rhombohedral KLi3TaAg3O6 (space group R-3m)
functional: ML-r2SCAN
predicted gap slope with log volume: -1.42 eV

orthorhombic SrSnAs2 (space group Fdd2)
functional: ML-r2SCAN
predicted gap slope with log volume: -2.08 eV

CsY2Te2IrO12 (space group P-1)
functional: ML-r2SCAN
predicted gap slope with log volume: -0.44 eV

triclinic NiSO2 (space group P1)
functional: ML-r2SCAN+U
predicted gap slope with log volume: 1.08 eV

hexagonal Ba2Mg2Sb2S (space group P63/mmc)
functional: ML-r2SCAN+rVV10
predicted gap slope with log volume: 1.37 eV

orthorhombic C2H2AgBrN2O2 (space group P212121)
functional: ML-r2SCAN+rVV10
predicted gap slope with log volume: 1.52 eV

C12H8CuI2Lu2O4 (space group P21/c)
functional: ML-r2SCAN+rVV10
predicted gap slope with log volume: 0.00 eV

triclinic MgSeO2 (space group P1)
functional: ML-r2SCAN+U
predicted gap slope with log volume: 0.91 eV